Learned estimates of DFT results.

According to ML-PBEsol+U, AgGeF4 in #14 (remark: without LO-TO splitting) has an ω_max(Γ) of 635 cm⁻¹.
At the ML-r²SCAN+U+rVV10 level, NbVO5 in P21/c (remark: without LO-TO splitting) shows an ω_max(Γ) of 1050 cm⁻¹.